Surrogate-model predictions

2H-WS2 in P63/mmc, #194, substitutional tantalum impurity at the tungsten site paired with a sodium interstitial
functional: estimated HSE06 hybrid DFT
pairing energy for (Ta_{W}-Na_{i})^{0} formed from Ta_{W}^{-1} + Na_{i}^{+1} (energy cost of separating the pair): 0.46 eV

Si, substitutional bismuth paired with a lithium interstitial
functional: estimated HSE06 hybrid DFT
pairing energy for (Bi_{Si}-Li_{i})^{+1} formed from Bi_{Si}^{0} + Li_{i}^{+1} (energy cost of separating the pair): -0.03 eV

zinc-blende GaAs in F-43m, Cl on As's site next to Mg on Ga's site
functional: ML-HSE06 hybrid DFT
pairing energy for (Cl_{As}-Mg_{Ga})^{+1} formed from Cl_{As}^{+2} + Mg_{Ga}^{-1} (energy cost of separating the pair): 1.21 eV

tetragonal GeO2, germanium vacancy paired with a vanadium interstitial
functional: ML-HSE06 hybrid DFT
pairing energy for neutral defects (energy cost of separating the pair): 9.25 eV